Formula & Symmetry & Case & Theory & Remark & Ionization potential (IP) [eV] \\
\hline
CdO$_{3}$Se(10-1) surface & P2$_{1}$/c, #14 & - & ML-r2SCAN+rVV10 & - & 6.77 \\
O$_{14}$S$_{2}$Sm$_{2}$Te$_{2}$Zn(103) surface & P-1, #2 & - & ML-r²SCAN & 4f levels left out & 7.08 \\
Sc2SnTe & I-42d & (110) surface & ML-r2SCAN+rVV10 & - & 4.33 \\
CsS$_{24}$Sc$_{9}$Zr$_{5}$(001) surface & P2/m, #10 & - & ML-r2SCAN+rVV10 & - & 4.78 \\